These calculated values have been blurred a little, so none is exact.

Next is Cr interstitial migration in SiO2 (P3_221, α-quartz, q = +2, unpaired electrons: 4), where approximate r2SCAN meta-GGA puts the migration barrier (along [0 0 1]) at about 0.60 eV.
Approximate r2SCAN meta-GGA migration barrier (in all three dimensions) for Rh-vacancy-assisted migration of Rh-site Ru in Rh: 1.6 eV.
This section concerns Co migration by the interstitial mechanism in Si (Fd-3m, diamond-cubic, charge 0, unpaired electrons: 1), whose migration barrier (in all three dimensions) in approximate HSE06 hybrid DFT is 0.28 eV.
Checked the approximate r2SCAN meta-GGA migration barrier (along [0 0 1]) for Mn interstitial migration in SnO2 (tin oxide) (P4_2/mnm, rutile, q = +2, unpaired electrons: 5) and got about 0.24 eV.
If approximate HSE06 hybrid DFT is used for Co interstitial migration in HfO2 (hafnium oxide) (Pca2_1, polar orthorhombic, q = +3) (remark: At the highest saddle the closed shell isn't the lowest electronic state; If the spin changes on the way, to 4 unpaired electrons, the barrier in r2SCAN could be as low as 2.86 eV; If the spin changes on the way, to 4 unpaired electrons, the barrier in HSE06 could be as low as 2.84 eV; If the spin changes on the way, to 2 unpaired electrons, the barrier in r2SCAN in the smaller cell could be as low as 3.11 eV), the resulting migration barrier (along [0 0 1]) is about 3.73 eV.
Next is S interstitial migration in InP (indium phosphide) (q = 0), where approximate r2SCAN meta-GGA puts the migration barrier (in all three dimensions) at about 0.87 eV.
